Output of a DFT surrogate for possibly hypothetical materials (not calculations)

Compound & Symmetry & Method & Energy width ΔE of the hyperbolic window [eV] \\
\hline
monoclinic lanthanum bismuth aluminum selenide (La4Bi2AlSe) & P2/m & ML-r2SCAN+rVV10 & 0.000 \\
orthorhombic Ti14RuPd intermetallic & Cmmm & ML-r2SCAN & 0.000 \\